Machine-learning estimates, not calculations

{"formula": "chromium(110)/B-terminated aluminium diboride-type magnesium diboride (0001)", "xc": "ML-predicted r²SCAN+rVV10", "remark": "this method has passed no lab check, and failed one on pairs that react", "work of separation [J/m2]": 5.99}
{"formula": "orthorhombic lanthanum scandate (111) on rhombohedral KHoS₂(101̄4)", "xc": "ML-predicted r²SCAN+rVV10", "work of separation [J/m2]": 1.1}